# Neural-network predictions for real and hypothetical materials (not calculations)

| Crystal | Symmetry | Functional | Remark | Result |
|---|---|---|---|---|
| ZnCN2 | I-4m2 | ML-DFT-HSE06 | - | predicted band gap 4.3 eV |
| interface of SrSn0.25Ti0.75O3 with LaAl0.5Y0.5O3, strained to K0.5Na0.5TaO3 (001) | - | an ML model of a dielectric-dependent hybrid with spin–orbit coupling | this method failed a lab check | hole barrier from the first layer into the second 0.1 eV |
| Li16AlCo2N7 | P4/mmm, tetragonal | ML-DFT-r2SCAN | - | formation energy -0.6 eV per atom |
| Sr5SnSb2 | Pnma, orthorhombic | ML-r²SCAN+rVV10 | - | electron effective mass 0.6 electron masses |